Estimated by a model fitted to DFT

polar orthorhombic HfO2, La on Hf's site next to interstitial Na
functional: ML-estimated HSE06
binding energy of the pair in charge state +2: 0.04 eV

HfZrO4 (space group Pc), As on O's site next to Ga on O's site, an ordered alloy
functional: estimated HSE06
reaction energy gain for As_O(-1) + Ga_O(-2) → As_O–Ga_O(-3): 0.4 eV

4H-SiC, P on C's site next to Sb on C's site
functional: ML-HSE06
charge-conserving binding energy for P_C(+1) + Sb_C(+1) + 2 e⁻ → P_C–Sb_C(0): -0.32 eV

monoclinic ZrO2, N at an O site next to an extra, interstitial C atom
functional: ML-estimated HSE06
pair binding energy (N_O(-1) + C_i(+1) → N_O–C_i(0)): 1.16 eV